Estimated by a model fitted to DFT

hexagonal BN, pair made of C on the B site and Nb on the B site (C_B–Nb_B) | ML-predicted HSE06 hybrid DFT | binding energy (positive if they attract) (C_B(0) + Nb_B(0) → C_B–Nb_B(0)) 0.83 eV
β-Si3N4 (P63/m), Al on Si's site next to interstitial Be | estimated HSE06 hybrid DFT | binding energy (positive if they attract) (between neutral defects) 3.23 eV
InGaZnO4 (P2/m), Hf on In's site next to Y on In's site, an ordered alloy | estimated HSE06 hybrid DFT | binding energy (positive if they attract) (Hf_In(+1) + Y_In(0) → Hf_In–Y_In(+1)) 0.15 eV
quartz (SiO2) (P3221), pair made of Mg on the Si site and an O self-interstitial (Mg_Si–O_i) | ML-predicted HSE06 hybrid DFT | binding energy (positive if they attract) (Mg_Si(0) + O_i(0) → Mg_Si–O_i(0)) 2.5 eV
cubic Y2O3, pair made of C on the O site and Ge on the Y site (C_O–Ge_Y) | ML-HSE06 hybrid DFT | binding energy (positive if they attract) (between neutral defects) 3.4 eV
monoclinic ZrO2 (P21/c), pair made of In on the Zr site and Ti on the Zr site (In_Zr–Ti_Zr) | ML-predicted HSE06 hybrid DFT | binding energy (positive if they attract) (between neutral defects) 0.22 eV
wurtzite GaN (P63mc), pair made of F on the N site and Sn on the Ga site (F_N–Sn_Ga) | ML-predicted HSE06 hybrid DFT | binding energy (positive if they attract) (Fermi level at mid-gap) -1.06 eV
monoclinic HfO2 (P21/c), Mg on Hf's site next to interstitial Cr | estimated HSE06 hybrid DFT | binding energy (positive if they attract) (Mg_Hf(-2) + Cr_i(+3) → Mg_Hf–Cr_i(+1)) 2.57 eV
diamond cubic Si, pair made of a substitutional Cu dopant and a Si self-interstitial (Cu_Si–Si_i) | ML-predicted HSE06 hybrid DFT | binding energy (positive if they attract) (between neutral defects) 3.78 eV
ordered Hf0.5Zr0.5O2 (Pc), pair made of Al on the Hf site and a Hf vacancy defect (Al_Hf–v_Hf), ordered alloy structure | ML-predicted HSE06 hybrid DFT | binding energy (positive if they attract) (Al_Hf(0) + v_Hf(0) → Al_Hf–v_Hf(0)) 1.15 eV
zircon (ZrSiO4), pair made of B on the Zr site and Sn on the Si site (B_Zr–Sn_Si) | ML-estimated HSE06 hybrid DFT | binding energy (positive if they attract) (B_Zr(0) + Sn_Si(0) → B_Zr–Sn_Si(0)) 0.89 eV
rhombohedral LaAlO3 (R-3c), F on O's site next to Sr on La's site | ML-HSE06 hybrid DFT | binding energy (positive if they attract) (F_O(+1) + Sr_La(0) → F_O–Sr_La(+1)) 0.12 eV
4H-SiC, pair made of a Be interstitial and a Cr interstitial (Be_i–Cr_i) | estimated HSE06 hybrid DFT | binding energy (positive if they attract) (Be_i(0) + Cr_i(0) → Be_i–Cr_i(0)) 1.3 eV
c-In2O3, pair made of C on the O site and Sr on the In site (C_O–Sr_In) | estimated HSE06 hybrid DFT | binding energy (positive if they attract) (Fermi level at mid-gap) 2.97 eV
2H-AlN, pair made of Fe on the Al site and a N vacancy defect (Fe_Al–v_N) | surrogate HSE06 hybrid DFT | binding energy (positive if they attract) (Fe_Al(0) + v_N(+3) → Fe_Al–v_N(+3)) 0.33 eV
2H-WS2, pair made of Lu on the W site and Re on the W site (Lu_W–Re_W) | ML-predicted HSE06 hybrid DFT | binding energy (positive if they attract) (between neutral defects) 1.55 eV
hexagonal La2O3 (P-3m1), Al on La's site next to Se on O's site | ML-estimated HSE06 hybrid DFT | binding energy (positive if they attract) (between neutral defects) 1.02 eV
hexagonal GeO2, pair made of Ga on the Ge site and a vanadium interstitial | ML-predicted HSE06 hybrid DFT | binding energy (positive if they attract) (Ga_Ge(0) + vanadium_i(+2) → Ga_Ge–vanadium_i(+2)) 1.17 eV
cubic diamond (C), pair made of a substitutional Cl dopant and a H interstitial (Cl_C–H_i) | surrogate HSE06 hybrid DFT | binding energy (positive if they attract) (Cl_C(0) + H_i(-1) → Cl_C–H_i(-1)) 2.53 eV
zinc-blende InP (F-43m), Cl on P's site next to interstitial vanadium (V, which isn't a vacancy) | ML-predicted HSE06 hybrid DFT | binding energy (positive if they attract) (Cl_P(+2) + vanadium_i(+1) → Cl_P–vanadium_i(+3)) -0.36 eV
zinc-blende GaAs (F-43m), interstitial C next to interstitial K | surrogate HSE06 hybrid DFT | binding energy (positive if they attract) (C_i(0) + K_i(+1) → C_i–K_i(+1)) 0.49 eV
molybdenite (MoS2) (P63/mmc), pair made of Si on the Mo site and Zn on the Mo site (Si_Mo–Zn_Mo) | ML-estimated HSE06 hybrid DFT | binding energy (positive if they attract) (Fermi level at the valence band's top) 0.68 eV
sapphire (Al2O3), pair made of C on the O site and a Cu interstitial (C_O–Cu_i) | ML-predicted HSE06 hybrid DFT | binding energy (positive if they attract) (C_O(-1) + Cu_i(+1) → C_O–Cu_i(0)) 1.69 eV
zinc-blende ZnSe (F-43m), pair made of F on the Se site and a Zn vacancy defect (F_Se–v_Zn) | surrogate HSE06 hybrid DFT | binding energy (positive if they attract) (between neutral defects) 3.02 eV